These calculated values have been blurred a little, so none is exact

When substitutional C on the O site and Si substituting for Hf on neighbouring sites in polar orthorhombic HfO2 is calculated with approximate HSE06 (remark: the host may rearrange around C_O–Si_Hf(+6); C_O–Si_Hf(+6) may not be converged), the position of the +6/+4 level above the VBM is 1.88 eV. When a complex of one H atom in an interstitial position and a single S atom replacing N at nearest-neighbour separation in wurtzite GaN (P63mc) is calculated with approximate HSE06, the +2/0 level relative to the VBM is 2.1 eV.